Estimates, from a fitted model

For each compound: ML-estimated lattice constant c [ångströms]; ML-estimated melting point [K]
tetragonal CsAlBr3 [I4/mmm, #139] = 10.85, 643
tetragonal Na5Tb4Ge4O16F [I-4, #82] = 6.33, 1652
rhombohedral Eu2AsI [R-3m, #166] = 15.92, 1573
tetragonal LiZnAlF6 [P42/mnm, #136] = 7.41, 1068
hexagonal SrAlBi2 [P6/mmm, #191] = 8.99, 1037
K5AgSb2 [R-3m] = 26.96, 970
rhombohedral Gd2SnI2 [R-3m, #166] = 22.10, 1354
trigonal Sr2ZnBi2 [P-3m1, #164] = 9.19, 1234
tetragonal Na4Nb11Al2O20F [I4/mmm, #139] = 11.28, 1956
rhombohedral ZrCl0.95F0.05O0.43 [R-3m, #166] = 26.26, 1418
CeNiSb [P63/mmc] = 7.98, 1553
CsInC2N2 [R-3] = 10.97, 714
tetragonal SrBe3SiN4 [I41/a, #88] = 9.04, 1950
CrMn4C0.8O0.2B2 [I4/mcm] = 8.33, 1787
tetragonal Mg2Mn3Sb2O2 [I4/mmm, #139] = 15.61, 1412
tetragonal SrMg3SnP4 [I41/a, #88] = 12.74, 1404
rhombohedral Sr7B12Ir12 [R-3m, #166] = 10.72, 2025
trigonal TlLiSe2 [P-31m, #162] = 9.18, 820
rhombohedral Ir3Rb2S2 [R-3m, #166] = 14.18, 1173
tetragonal Sr1.97Ba0.03TlCuO5.24 [P4/mmm, #123] = 10.45, 1460
hexagonal KMg4SbO7 [P63mc, #186] = 12.91, 2029
trigonal Ba3Bi2WO9 [P-3c1, #165] = 15.83, 1594
tetragonal PrMoO4 [I41/amd, #141] = 8.16, 1866
tetragonal BeGeP2 [I-42d, #122] = 10.34, 1633